# Machine-learning estimates for real and hypothetical materials (not simulated directly)

glassy Se-Si-As-Ge (22 at.% Si, 20 at.% As and 19 at.% Ge, balance Se)
functional: ML-r2SCAN+D3
remark: a learned potential made the glass
ΔEf: -0.12 eV/atom

ZrNi on AlGaN2(10-10)
functional: ML-DFT-r2SCAN
interfacial energy per unit area (γ_int): -0.29 J/m²

Nb(110)–BiOBr monolayer interface
functional: ML-r2SCAN+rVV10
energy per unit area to separate the interface into unrelaxed slabs: 0.72 J/m²

amorphous Zn39Co31Ge26In4 oxide
functional: ML-r2SCAN+rVV10
remark: a learned potential made the glass
energy of formation: -1.73 eV/atom

film of Fm-3m Na2S(111) on Pnma CsPbBr3(010)
functional: ML-r2SCAN+rVV10 with HSE06 band edges
valence-band offset (film minus the substrate): -0.55 eV

Ti(0001) coating on MgSiN2(100)
functional: ML-r2SCAN+rVV10
remark: this method failed a lab check
ideal work of separation: 3.39 J/m²

MgIn2Ga3 (C2/c), (001)-oriented surface
functional: ML-DFT-r2SCAN
specific surface energy: 0.45 J/m²

Ta(110) on LiGaO2(010) (β-NaFeO2 structure)
functional: ML-r2SCAN+rVV10
remark: this method failed a lab check
ideal work of separation: 2.51 J/m²

Si0.875Sn0.125/In0.375Al0.5Ga0.125As0.25P0.75 interface on Si0.875Ge0.125(001)
functional: ML-HSE06+SOC
remark: this method failed a lab check
valence-band offset (first layer minus the second layer): 0.57 eV

YPd3/AlN(10-10) contact
functional: ML-DFT-r2SCAN
interfacial energy per unit area (γ_int): 1.67 J/m²

LaSc3S6 (P21/m), migration of the S interstitial, path: the easiest
functional: ML-r2SCAN+rVV10 on a learned potential's paths
diffusion energy barrier: 0.53 eV

InAlP2 (R3m), (0001)-oriented surface
functional: ML-DFT-r2SCAN
r2SCAN-calculated hydrogen adsorption energy ΔE_H: 0.12 eV